an ML model of a learned potential gives a-Al$_{18.5}$Y$_{17.3}$Si$_{3.5}$O$_{60.7}$ a ρ_mass of 3.98 g cm⁻³.
ML-r2SCAN+rVV10 predicts that Pd5AlI2 (2L) (remark: this method failed a lab check) has a work of separation of 0.385 J m⁻².
ML-r2SCAN+rVV10 predicts that amorphous Hf36In25W22Zn17 oxide (remark: a learned potential made the glass) has a mass density ρ_m of 7.52 g cm⁻³.
ML-r²SCAN gives Sc3Mg12Zr (P4/mmm) a plasma energy of 3.43 eV.
ML-r²SCAN predicts that amorphous Te54La46 oxide (remark: a learned potential made the glass) has a static relative permittivity of 17.9.
ML-r²SCAN predicts that a (201)-oriented surface of LiGeSeS (Pa-3) has an ionization potential of 5.51 eV.
ML-DD-RSH-CAM predicts that a vacancy on the O sublattice (V_O) in CaTa8Ag7NO23 (R3c) (remark: further charges may be stable) has a (+1/0) charge transition level above the VBM of 3.27 eV.
ML-r²SCAN gives a-Al$_{25.3}$Si$_{6.5}$La$_{4.6}$Ti$_{1.9}$O$_{61.7}$ (remark: a learned potential made the glass) a predicted energy gap including band tails of 3.46 eV.
ML-r2SCAN+rVV10 predicts that KCeBr5 (C2/c) has a shear modulus of 6.2 GPa.
ML-r2SCAN+rVV10 predicts that Ag2In2TeSe3 (C2) (300 K) has a monoisotopic lattice thermal conductivity of 0.67 W m⁻¹ K⁻¹.
ML-r2SCAN+rVV10 with HSE06 band edges gives Fm-3m VN(100) on P42/mnm MgSb2O6(100) (remark: this method failed a lab check) an n-type barrier height of -0.10 eV.
ML-G0W0 with spin-orbit coupling predicts that NH4GaGeO4 (Pna21) has a predicted bandgap of 6.74 eV.
ML-r²SCAN gives a (110)-oriented surface of NiPt5In2 (Cmce) a vacuum work function of 4.74 eV.
ML-r²SCAN predicts that Pt2IrPd3Si4 (P-4m2) has a predicted bandgap of 0.00 eV.
ML-r2SCAN+rVV10 gives Sr2SnSe4 (Pnma) a m_e* of 0.64 m_0.
ML-r2SCAN and r2SCAN+rVV10 gives Rb8AuIn11 (P-3m1) a static dielectric constant of 13.4.
ML-r2SCAN+rVV10 gives Tb5Sb3 (P63/mcm) a plasma energy of 2.77 eV.
ML-r²SCAN gives the lanthanum–tantalum anti-site defect pair in La3TaO7 (P-1) (charge: 0) an E_f (close antisite pair) of 1.84 eV.
ML-HSE06 predicts that Na2SnSi2O7 (P-1) has a static dielectric constant of 8.0.
ML-r²SCAN gives amorphous Si42La26Ta23Y9 oxide (remark: a learned potential made the glass) a predicted energy gap including band tails of 4.19 eV.
ML-r²SCAN predicts that orthorhombic Nd2TiO5 has a formation energy per atom of -3.66 eV per atom.
ML-HSE06 predicts that Gd9Lu3Al4Pd11O12 (P1) has a predicted bandgap of 0.00 eV.
ML-r²SCAN predicts that C8H5Cl2NO (P21/c) has a shear modulus of 5.2 GPa.
ML-r²SCAN gives Ga2GeO5 (Pnnm) a clamped-ion dielectric permittivity ε(∞) of 3.23.